Predictions of a model fitted to DFT (not simulated directly)

## Ca2Si3In (Fmmm)
ML-r²SCAN results
bare conduction-electron plasma energy E_p: 4.05 eV